Estimated by a model fitted to DFT

{"compound": "β-Ga2O3", "system": "S occupying one O site with a single C interstitial as its nearest neighbour", "method": "estimated HSE06", "remark": "shallow levels aren't counted", "ε(+1/0) − E_V [eV]": 3.19}
{"compound": "theta-Al2O3", "system": "yttrium at an aluminum site paired with a hydrogen interstitial", "method": "surrogate HSE06", "binding energy (positive if they attract) (Y_Al(0) + H_i(-1) → Y_Al–H_i(-1)) [eV]": 0.42}
{"compound": "diamond cubic Si", "space_group": "Fd-3m", "system": "interstitial F next to interstitial Na", "method": "surrogate HSE06", "remark": "shallow levels aren't counted", "transition level above valence band (+2/0) [eV]": 0.32}
{"compound": "HfSiO4", "space_group": "I41/amd", "system": "W_Si-Mn_i complex", "method": "ML-estimated HSE06", "binding energy for W_Si(0) + Mn_i(0) → W_Si–Mn_i(0) [eV]": 1.07}
{"compound": "zinc blende ZnS", "space_group": "F-43m", "system": "vanadium interstitial defect adjacent to a N interstitial defect", "method": "ML-predicted HSE06", "E_bind (Fermi energy at the conduction band edge, > 0 is attractive) [eV]": 0.86}
{"compound": "SiC", "space_group": "P63mc", "system": "migration of interstitial Sn, 4H, charge +4", "method": "ML-HSE06", "hopping barrier for long-range diffusion [eV]": 3.59}
{"compound": "monoclinic HfO2", "system": "nearest-neighbour pair of substitutional Y on the Hf site and the Hf vacancy", "method": "ML-HSE06", "binding energy (positive if they attract) (between neutral defects) [eV]": 0.96}
{"compound": "bixbyite In2O3", "system": "Mo_i^+1", "method": "surrogate HSE06", "kinetic barrier to long-range diffusion [eV]": 1.54}
{"compound": "Si2N2O", "space_group": "Cmc21", "system": "complex of Te substituting for O and Ti substituting for Si", "method": "estimated HSE06", "remark": "shallow levels aren't counted", "ε(0/-1) referenced to the valence band edge [eV]": 4.38}
{"compound": "zinc-blende GaAs", "space_group": "F-43m", "system": "Cl interstitial next to a H_i interstitial", "method": "ML-estimated HSE06", "reaction energy gain for Cl_i(-1) + H_i(+1) → Cl_i–H_i(0) [eV]": 1.12}
{"compound": "AlAs", "space_group": "F-43m", "system": "diffusing O interstitials carrying total charge -2, zinc-blende", "method": "ML-predicted HSE06", "migration enthalpy [eV]": 2.11}
{"compound": "C", "space_group": "Fd-3m", "system": "nearest-neighbour configuration of interstitial N and the Ge_C substitutional defect", "method": "estimated HSE06", "binding energy (positive if they attract) (Ge_C(0) + N_i(-1) → Ge_C–N_i(-1)) [eV]": 0.27}